Estimates for ideal, clean interfaces

1. F-43m ZnSe(110) on Ia-3 Pr2O3(110): ML-estimated r²SCAN+rVV10 work per unit area to separate the interface into two free surfaces 1.2 J/m2
2. Al(111)–δ-MoN-type MoN(10−10) interface: ML-estimated r²SCAN+rVV10 (remark: this method has passed no lab check, and failed one on pairs that react) reversible work per unit area to separate the interface into two free surfaces 2.2 J/m2
3. MnGa(001)/BaSnO3(100) interface: ML-estimated r²SCAN+rVV10 (remark: this method failed a lab check: work of separation) work per unit area to separate the interface into two free surfaces 2.3 J/m2
4. Sr3SnO(100)/YAlO3(001) interface: ML-estimated r²SCAN+rVV10 (remark: this method failed a lab check: work of separation) work per unit area to separate the interface into two free surfaces 1 J/m2
5. ScAl3(100)/LuS(100) interface: ML-estimated r²SCAN+rVV10 work per unit area to separate the interface into two free surfaces 1.5 J/m2
6. Co2Al9(001)/Cr3C2(001) interface: ML-estimated r²SCAN+rVV10 work per unit area to separate the interface into two free surfaces 4.3 J/m2
7. W2B(101)/Ti2InN(0001) interface: ML-estimated r²SCAN+rVV10 work per unit area to separate the interface into two free surfaces 5.4 J/m2
8. Pnma SrZrO3(010) on P4/nmm LaOF(001): ML-estimated r²SCAN+rVV10 work per unit area to separate the interface into two free surfaces 1.9 J/m2
9. Fm-3m ThN(110) on P63/m Nb3Te4(10-10): ML-estimated r²SCAN+rVV10 work per unit area to separate the interface into two free surfaces 2.2 J/m2
10. Pm-3n V3Ge(100) on P4/mmm PdHg(101): ML-estimated r²SCAN+rVV10 work per unit area to separate the interface into two free surfaces 2.6 J/m2
11. Fe(110)/HfH2(101) interface: ML-estimated r²SCAN+rVV10 work per unit area to separate the interface into two free surfaces 3.5 J/m2
12. I41md NbP(101) on P63/mmc Dy(0001): ML-estimated r²SCAN+rVV10 work per unit area to separate the interface into two free surfaces 3.9 J/m2